Li(111) on a Na$_3$P(0001) substrate; ML-r²SCAN+rVV10 (remark: this method failed a lab check); separation work: 0.55 J/m2
amorphous B45W25In24Si6 oxynitride with 25% N; ML-r2SCAN (remark: a learned potential made the glass); static dielectric constant: 9.8
CsSe4S5 (P1); ML-r²SCAN+rVV10; K$_0$: 11.2 GPa
Mg$_2$GaSbO$_6$ (No. 146), temperature: 300 K; ML-r²SCAN+rVV10; isotopically pure κ$_{ph}$: 12.6 W/mK